Estimates from a network trained on simulations for real and hypothetical materials (not calculations).

With ML-r2SCAN, we obtain for the (110) surface of Ta3Pd2 (space group I4/mmm) a surface energy σ of 2.2 J m-2.